AlHTe2O6 (Cc)
functional: ML-r²SCAN
ε_∞ (r2SCAN): 3.83

BScO3 (C2/c)
functional: ML-HSE
electronic contribution to the dielectric constant: 3.51

MoNi2TiLa4O12 (P63)
functional: ML-r²SCAN
ε_∞ (r2SCAN): 5.70

CsKBi2O4 (C2)
functional: ML-r²SCAN
ε_∞ (r2SCAN): 3.68

Na5NbS5 (C2/m)
functional: ML-r²SCAN
ε_∞ (r2SCAN): 5.21

Ba2Gd2O2Se3 (C2/m)
functional: ML-HSE
electronic contribution to the dielectric constant: 5.01

TlPb3Cu2GaSiO8 (P-1)
functional: ML-r²SCAN
electronic contribution to the dielectric constant: 5.02

ZnSeO3 (Pnma)
functional: ML-r²SCAN
electronic contribution to the dielectric constant: 4.17

NbSr3LiO6 (R-3c)
functional: ML-r²SCAN
electronic contribution to the dielectric constant: 3.81

CoMgSi2O6 (C2/c)
functional: ML-HSE
electronic contribution to the dielectric constant: 2.95

CuK4RbO2Se (P4/mmm)
functional: ML-HSE
electronic contribution to the dielectric constant: 2.91

Y2C3N6 (R-3c)
functional: ML-r²SCAN
electronic contribution to the dielectric constant: 3.47